Surrogate-model predictions

When interstitial potassium paired with a Ni_i interstitial in HfO2 (Pca21) is calculated with ML-predicted HSE06 (remark: shallow levels aren't counted), the (+3/+2) level measured from the valence band maximum is 2.27 eV.

When Be(i), q = +2 in zircon, ZrSiO4 is calculated with ML-r2SCAN, the kinetic barrier to long-range diffusion is 0.37 eV.

We ran surrogate HSE06 on a nearest-neighbor pair of substitutional palladium on the carbon sublattice and lanthanum on the carbon site in 3C-SiC (F-43m) (remark: shallow levels aren't counted) and found that its energy of the +2/+1 transition above the valence band top is 0.74 eV.

We ran ML-predicted r2SCAN on Hf(i) with charge +2 in garnet Y3Al5O12 and found that its migration barrier is 1.44 eV.

We ran estimated HSE06 on As on Sc's site next to interstitial Be in bixbyite Sc2O3 (remark: shallow levels aren't counted) and found that its position of the +4/+2 level above the VBM is 2.24 eV.

When the nearest-neighbour pair of the Li_Al substitutional defect and Cl on the O sublattice in alpha-Al2O3 (R-3c) is calculated with surrogate HSE06 (remark: shallow levels aren't counted), the transition level below conduction band (0/-1) is 6.75 eV.

When C migration by the interstitial mechanism in Si2N2O (Cmc21) (orthorhombic, charge -2) is calculated with ML-HSE06, the energy barrier for diffusion (excluding formation) is 2.15 eV.

We ran estimated HSE06 on Cu on Ge's site next to interstitial F in rutile GeO2 (P42/mnm) and found that its binding energy evaluated at mid-gap is 0.4 eV.

We ran surrogate HSE06 on substitutional Hf on the Ga site immediately neighbouring the Na_i defect in wurtzite GaN and found that its binding energy (positive if they attract) (Fermi level at the conduction band's bottom) is -0.38 eV.

When a nearest-neighbor pair of P replacing a Se atom and Ga replacing a W atom in 2H-WSe2 is calculated with ML-estimated HSE06, the complex binding energy with E_F at the conduction band's bottom is -1.24 eV.

We ran ML-predicted HSE06 on the nearest-neighbour configuration of the O monovacancy and one Ga atom in place of a host La atom in A-La2O3 and found that its E_B (neutral) is 0.74 eV.

We ran ML-estimated HSE06 on the C_Ga-Te_As complex in zinc-blende GaAs and found that its binding energy (positive if they attract) (Fermi level at mid-gap) is -0.15 eV.

When Ca at a site normally held by Ga adjacent to the Ga-on-Zn substitution in crystalline InGaZnO4, with Ga and Zn ordered in rows is calculated with ML-predicted HSE06, the Fermi-level-dependent binding energy at mid-gap is 0.43 eV.

When a nearest-neighbor pair of N replacing an O atom and Be on the Zn site in wurtzite ZnO is calculated with ML-HSE06, the energy lowering upon pairing, Be_Zn(0) + N_O(-1) → Be_Zn–N_O(-1) is -0.04 eV.

We ran surrogate HSE06 on a Be_i interstitial beside a C_F substitution in cubic CaF2 and found that its charge-conserving binding energy for C_F(-2) + Be_i(0) → C_F–Be_i(-2) is 0.64 eV.

We ran estimated HSE06 on substitutional P on the Mg sublattice paired with a Se_O substitution in rock-salt MgO and found that its binding energy evaluated at the conduction band's bottom is 1.54 eV.